{"compound": "TlHCl4", "space_group": "Fddd", "method": "ML-r2SCAN+rVV10", "electron effective mass [electron masses]": 0.57}
{"compound": "Sr2AgZnF8", "space_group": "P-1", "method": "ML-r²SCAN", "estimated band gap [eV]": 1.31}
{"compound": "P4/nmm SmSF(001) on Im-3 IrAs3(100), fit 2", "method": "ML-r2SCAN+rVV10 with HSE06 band edges", "remark": "4f levels left out", "valence offset (film less substrate) [eV]": -2.40}
{"compound": "Sr8Sn7AsO24", "space_group": "P1", "system": "Sr vacancy defect", "method": "ML-r2SCAN with HSE06 band edges", "remark": "further charges may be stable", "transition level above valence band (+1/0) [eV]": 0.35}
{"compound": "SrCuGe3 (strontium copper germanide)", "space_group": "Cmmm", "method": "ML-r²SCAN", "phonon-limited resistivity at 300 K [μΩ cm]": 28.7}
{"compound": "a-As28Sb12Te60", "method": "ML-r2SCAN+D3", "remark": "a learned potential made the glass", "formation energy [eV/atom]": 0.09}
{"compound": "interface of AlAs with Al0.8125Ga0.1875As0.1875P0.8125, coherently strained to (110)-oriented GaAs", "method": "ML-HSE06 + SOC", "remark": "this method failed a lab check", "hole barrier from the first layer into the second [eV]": 0.17}
{"compound": "MnSb2S4", "space_group": "P4/nmm", "method": "ML-r2SCAN+rVV10", "hole mass [m_e]": 1.17}
{"compound": "Fe6Ti2Zr intermetallic", "space_group": "Immm", "system": "(101) slab", "method": "ML-r²SCAN", "work function [eV]": 3.80}
{"compound": "LuTa2O5N", "space_group": "P21", "method": "ML-r²SCAN", "hole mass [m_e]": 4.7}
{"compound": "Sr4OF6", "space_group": "P6_3mc", "method": "ML-HSE06", "formation energy [eV per atom]": -3.77}
{"compound": "Hg2SrF6", "space_group": "Cmce", "system": "(101) surface", "method": "ML-r²SCAN", "surface energy [J/m²]": 0.42}
{"compound": "interface of Ga0.8125Al0.1875Sb with In0.8125Ga0.1875As0.8125P0.1875, coherently strained to (110)-oriented InP", "method": "ML-HSE06 + SOC", "remark": "this method failed a lab check", "electron barrier from the first layer into the second [eV]": -0.72}
{"compound": "La0.5Bi0.5Lu0.5Y0.5O3/PbHf0.25Ti0.75O3 on KTaO3(001)", "method": "an ML model of a dielectric-dependent hybrid + SOC", "remark": "this method failed a lab check", "hole barrier from the first layer into the second [eV]": 0.13}
{"compound": "Li3Sb2Br6Cl3(10-14) surface", "space_group": "P-3m1", "method": "ML-r2SCAN+rVV10", "surface energy [J/m²]": 0.19}
{"compound": "amorphous 74.3Al2O3·16.2P2O5·9.5SnO2", "method": "ML-r2SCAN+rVV10", "remark": "a learned potential made the glass", "Young's modulus [GPa]": 132}
{"compound": "Sc2HfTaRu4 intermetallic", "space_group": "P4/mmm", "system": "(Ru_Hf + Hf_Ru) defect complex, charge: 0", "method": "ML-r²SCAN", "energy to exchange two nearby atoms [eV]": 3.27}
{"compound": "I4/mmm BaO2 (110) on a P6_3cm YInO3 (10-10) substrate", "method": "ML-r2SCAN+rVV10 with HSE06 band edges", "valence offset (film less substrate) [eV]": 0.68}
{"compound": "KCoRhF6 (potassium cobalt rhodium fluoride)", "space_group": "P312", "method": "ML-HSE06", "estimated band gap [eV]": 4.16}
{"compound": "Re2RuZn2P3 (rhenium ruthenium zinc phosphide)", "space_group": "Pnma", "system": "(100) slab", "method": "ML-r2SCAN+rVV10", "surface energy [J/m²]": 1.69}
{"compound": "a-Ge10Se68S22", "method": "ML-r2SCAN with HSE06's shift", "remark": "a learned potential made the glass; this method failed a lab check", "estimated Tauc gap [eV]": 1.72}
{"compound": "interface between Mo3P and GaAs (001)", "method": "ML-r2SCAN with HSE06 band edges", "remark": "this method failed a lab check", "electron barrier [eV]": 0.69}
{"compound": "HfVI6 (hafnium vanadium iodide)", "space_group": "P-31m", "method": "ML-r2SCAN+U+rVV10", "electron effective mass [electron masses]": 2.03}
{"compound": "Al2SbTe4", "space_group": "P4/nnc", "method": "ML-r2SCAN+rVV10", "formation energy [eV per atom]": -0.40}
{"compound": "Mg2HfGe2Se8", "space_group": "C2/m", "method": "ML-HSE06", "estimated band gap [eV]": 1.10}
{"compound": "CsRb2Ag3Bi2 intermetallic", "space_group": "R-3m", "system": "(0001) slab", "method": "ML-r²SCAN", "ionization energy [eV]": 2.72}
{"compound": "Na (110)/LaPO4 (010) stack", "method": "ML-r2SCAN+rVV10 with HSE06 band edges", "electron barrier [eV]": 1.94}
{"compound": "ordered Sc3IrTe0.5Se1.5", "space_group": "C2/m", "method": "ML-r2SCAN+rVV10", "estimated band gap [eV]": 0.00}
{"compound": "Ta2NbCu2Pd4Se12", "space_group": "Pnma", "method": "ML-r2SCAN+rVV10", "formation energy [eV per atom]": -0.59}
{"compound": "TlAsGeSe3", "space_group": "P2_1/m", "method": "ML-r2SCAN+rVV10", "electron effective mass [electron masses]": 0.254}
{"compound": "Sr2PaP3 (strontium protactinium phosphide)", "space_group": "Fddd", "method": "ML-HSE06", "estimated band gap [eV]": 1.37}
{"compound": "LaAcNb2O8 (lanthanum actinium niobium oxide)", "space_group": "I-4", "method": "ML-r²SCAN", "mean lattice thermal conductivity with one isotope of each element at 300 K by the Boltzmann equation in r2SCAN [W/(m K)]": 2.87}